Machine-learning estimates:

| Compound | Functional | Remark | Static dielectric constant |
|---|---|---|---|
| amorphous (Al2O3)0.389(WO3)0.611 | ML-DFT (r2SCAN) | a learned potential made the glass | 8.1 |
| amorphous Hf91Bi7La2 oxide | ML-DFT (r2SCAN) | a learned potential made the glass | 20.2 |
| amorphous Al0.69Si0.16Ba0.15O1.29N0.14 | ML-DFT (r2SCAN) | a learned potential made the glass | 8.9 |
| amorphous TiO2–Bi2O3 (89.5 mol% TiO2, 10.5 mol% Bi2O3) | ML-DFT (r2SCAN) | a learned potential made the glass | 33.0 |
| amorphous Ge43As32Se25 | ML-DFT (r2SCAN) | a learned potential made the glass | 20.0 |
| amorphous Sn31Ta26Se43 (at.%) | ML-DFT (r2SCAN) | a learned potential made the glass | 23.2 |
| amorphous (Al2O3)0.369(La2O3)0.27(TiO2)0.361 | ML-DFT (r2SCAN) | a learned potential made the glass | 17.1 |
| amorphous In71Ba17Zn12 oxide | ML-DFT (r2SCAN) | a learned potential made the glass | 15.1 |
| amorphous (SiO2)0.571(B2O3)0.271(P2O5)0.157 | ML-DFT (r2SCAN) | a learned potential made the glass | 3.95 |
| amorphous Mg66Zr34 oxynitride with 50% N | ML-DFT (r2SCAN) | a learned potential made the glass | 17.6 |
| amorphous TiO2–HfO2–ZnO (77 mol% TiO2, 12 mol% HfO2, 11 mol% ZnO) | ML-DFT (r2SCAN) | a learned potential made the glass | 28.3 |
| amorphous (HfO2)0.566(Al2O3)0.205(TiO2)0.229 | ML-DFT (r2SCAN) | a learned potential made the glass | 17.0 |
| amorphous Ga2Se77Sb21 | ML-DFT (r2SCAN) | a learned potential made the glass | 17.9 |
| amorphous Sr39Si38La18Al5 oxynitride with 41% N | ML-DFT (r2SCAN) | a learned potential made the glass | 14.4 |
| amorphous SiO1.74N0.17 | ML-DFT (r2SCAN) | a learned potential made the glass | 4.16 |
| amorphous (SiO2)0.767(B2O3)0.163(ZnO)0.07 | ML-DFT (r2SCAN) | a learned potential made the glass | 3.97 |